Task: estimate the ML-r2SCAN+U+rVV10 result for trigonal Mg$_5$Ni$_2$O$_9$ [P321].
Answer: density 4.19 g/cm³